Surrogate-model predictions for real and hypothetical materials:

With ML-r²SCAN, we obtain for Lu3Nb in contact with ZrO2 (remark: a learned potential made the glass) a unrelaxed work of separation of 4.7 J/m².